Surrogate-model predictions for materials that may not exist

When cubic ordered Hf<sub>0.25</sub>Ti<sub>0.75</sub>C in Pm-3m, #221 is calculated with ML-DFT-r2SCAN, the bulk over shear modulus is 1.33.
We ran ML-DFT-r2SCAN on hexagonal Ta<sub>12</sub>TlAs<sub>3</sub>Au<sub>2</sub>C<sub>6</sub> in P-6m2, #187 and found that its bulk over shear modulus is 2.04.
We ran ML-DFT-r2SCAN on tetragonal AlAu<sub>2</sub>Pd<sub>2</sub> in I4/mmm, #139 and found that its bulk over shear modulus is 4.06.
We ran ML-DFT-r2SCAN on Zr5BSe4 in I4/m and found that its bulk over shear modulus is 1.52.
When NaSiB in P63/mmc is calculated with ML-DFT-r2SCAN, the bulk over shear modulus is 1.211.
When tetragonal ZnPt<sub>4</sub>Au<sub>5</sub> in P4/mmm, #123 is calculated with ML-DFT-r2SCAN, the bulk over shear modulus is 5.28.
We ran ML-DFT-r2SCAN on triclinic Pr<sub>2</sub>GeO<sub>4</sub>CN<sub>2</sub> in P-1, #2 and found that its bulk over shear modulus is 2.46.
We ran ML-DFT-r2SCAN on orthorhombic LaRu<sub>2</sub>Ge<sub>4</sub> in Immm, #71 and found that its bulk over shear modulus is 2.07.
When Li2(SO4)(WO3)2 in C2/c is calculated with ML-DFT-r2SCAN, the bulk over shear modulus is 1.82.
When tetragonal Pb<sub>3</sub>Ga<sub>2</sub>Sc<sub>3</sub> in P-42m, #111 is calculated with ML-DFT-r2SCAN, the bulk over shear modulus is 2.50.
When monoclinic Nb<sub>2</sub>TiCoO<sub>8</sub> in C2, #5 is calculated with ML-r²SCAN+U, the bulk over shear modulus is 2.41.
We ran ML-DFT-r2SCAN on tetragonal Mg<sub>5</sub>Ca<sub>2</sub>As<sub>3</sub>N<sub>2</sub> in I4/mmm, #139 and found that its bulk over shear modulus is 1.49.
When monoclinic Zr<sub>3</sub>Mg<sub>2</sub>O<sub>8</sub> in C2/m, #12 is calculated with ML-DFT-r2SCAN, the bulk over shear modulus is 2.59.
When orthorhombic AuNa<sub>3</sub>SeF<sub>7</sub> in Pnma, #62 is calculated with ML-DFT-r2SCAN, the bulk over shear modulus is 2.47.
When tetragonal WSn<sub>3</sub>Cr<sub>2</sub>Mn<sub>18</sub>C<sub>2</sub>N<sub>4</sub> in P4/mmm, #123 is calculated with ML-DFT-r2SCAN, the bulk over shear modulus is 1.52.
When DyMn13 in Fm-3c is calculated with ML-DFT-r2SCAN, the bulk over shear modulus is 1.074.
We ran ML-DFT-r2SCAN on cubic Mg<sub>3</sub>Si<sub>2</sub> in P4<sub>1</sub>32, #213 and found that its bulk over shear modulus is 2.25.
When hexagonal Bi<sub>3</sub>Zr<sub>2</sub>Sc<sub>3</sub> in P6<sub>3</sub>/mcm, #193 is calculated with ML-DFT-r2SCAN, the bulk over shear modulus is 2.09.
When monoclinic Fe<sub>2</sub>Mn<sub>2</sub>P<sub>2</sub>N in C2/m, #12 is calculated with ML-DFT-r2SCAN, the bulk over shear modulus is 1.44.
We ran ML-DFT-r2SCAN on MgIn13Ni13Pd5 in P4/mmm and found that its bulk over shear modulus is 3.44.
When tetragonal PtIrAl<sub>10</sub>Sc<sub>12</sub> in P4/nmm, #129 is calculated with ML-DFT-r2SCAN, the bulk over shear modulus is 1.91.
When rhombohedral GaAu<sub>3</sub>Ti<sub>4</sub> in R-3m, #166 is calculated with ML-DFT-r2SCAN, the bulk over shear modulus is 3.00.
When tetragonal Pt<sub>5</sub>ScSe in P4/mmm, #123 is calculated with ML-DFT-r2SCAN, the bulk over shear modulus is 3.52.
We ran ML-DFT-r2SCAN on Ba2Au6Ge in P-3m1 and found that its bulk over shear modulus is 3.99.